Zn0.75Mg0.25S0.4375Se0.5625/Ge0.5Si0.5 grown on Si0.75Ge0.25(110)
functional: ML-HSE06 with spin–orbit coupling
remark: this method failed a lab check
VBO (Zn0.75Mg0.25S0.4375Se0.5625 − Si0.5Ge0.5): -1.61 eV

amorphous Ge26W13Se52Te9
functional: ML-r2SCAN
remark: a learned potential made the glass
low-frequency dielectric constant: 11.9

BaSi(BO3)2 [R-3, #148]
functional: ML-PBEsol
modulus of rigidity: 55 GPa

Ra2MoSnO5 [I4/m, #87]
functional: ML-r2SCAN+U
predicted band gap: 0.75 eV

ZrP3N6 [P1]
functional: ML-r2SCAN+rVV10
ΔEf: -0.79 eV/atom

non-crystalline Sb63S37
functional: ML-r2SCAN with HSE06's shift
remark: a learned potential made the glass; this method failed a lab check
predicted band gap energy by the Tauc method: 0.55 eV

ThW6S8 [R-3], S on Th's site
functional: ML-r2SCAN with HSE06 band edges
remark: further charges may be stable
(0/1-) CTL above the VBM: 0.72 eV

PtBi2/InP(001) interface
functional: ML-r2SCAN with HSE06 band edges
remark: this method failed a lab check
electron injection barrier: 0.50 eV

(As4S6)(S8)3 [Fdd2, #43], 300 K
functional: ML-r2SCAN+rVV10
isotopically pure lattice thermal conductivity: 0.56 W m-1 K-1

CaZrO3/SrGe0.25Zr0.75O3 grown on SrTiO3(001)
functional: an ML model of a dielectric-dependent hybrid with spin–orbit coupling
remark: this method failed a lab check
CBO (SrZr0.75Ge0.25O3 − CaZrO3): -0.09 eV

RbNa(NH2)2 [Pnma]
functional: ML-r2SCAN+rVV10
predicted band gap: 2.59 eV

bilayer AuTcTe4
functional: ML-r2SCAN+rVV10
remark: this method failed a lab check
work of separation W_sep: 0.384 J/m^2

SrPd2(100) on a MgO(100) substrate
functional: ML-r2SCAN+rVV10
remark: this method failed a lab check
W_sep: 0.82 J/m^2

C13H21ClO4 [P-1, #2]
functional: ML-r2SCAN+rVV10
effective mass (holes): 14.4 m₀

GeSeS [P2_1/c, #14], N substitutional on S (N_S)
functional: ML-r2SCAN+rVV10 with HSE06 band edges
remark: further charges may be stable
(0/1-) CTL above the VBM: 0.96 eV

Ca3Co4In13 [Pm-3n]
functional: ML-r2SCAN
remark: without LO-TO splitting
highest optical phonon frequency at Γ: 225 1/cm

EuIn2O(BO3)2 [R3, #146]
functional: ML-r2SCAN
ΔEf: -2.42 eV/atom

Ni(100) on a KI(100) substrate
functional: ML-r2SCAN+rVV10
remark: this method failed a lab check
W_sep: 0.67 J/m^2

Mo3Al2N [P4_132, #213], (310)-oriented surface
functional: ML-r2SCAN
work function φ: 4.21 eV

LiTe [Pmmn, #59], Li–Te antisite pair, charge: 0
functional: ML-r2SCAN+rVV10
total energy change on exchanging the positions of two nearby atoms: 1.76 eV

Ca8YAlSn5Pd8 [Pm-3m, #221]
functional: ML-r2SCAN
ΔEf: -0.80 eV/atom

a-Y2O3/single-layer MoSe2
functional: ML-r2SCAN with hybrid band edges
remark: a learned potential made the glass; this method failed a lab check
CBO (Y2O3 − MoSe2): 2.95 eV

bilayer of Sb2Se2Te
functional: ML-r2SCAN+rVV10
remark: this method failed a lab check
work of separation W_sep: 0.310 J/m^2

ZnZrAs2 [P3m1, #156]
functional: ML-r2SCAN
modulus of rigidity: 38.7 GPa